Predictions of a model fitted to DFT for real and hypothetical materials (not simulated directly).

Calculations on TaCuGa2 in #139 with ML-r²SCAN yield an intraband plasma frequency of 4.5 eV.
Calculations on amorphous La0.67Hf0.33O0.94N0.48 with ML-r2SCAN with HSE06's shift (remark: a learned potential made the glass; this method failed a lab check) yield an estimated optical gap E_opt from Tauc extrapolation of 3.2 eV.